Estimates for ideal, clean interfaces

1. trigonal CaO₂H₂(0001) with a monoclinic V₂O₅(001) overlayer: ML-estimated r2SCAN+rVV10 work of separation (WoS) 0.35 J/m^2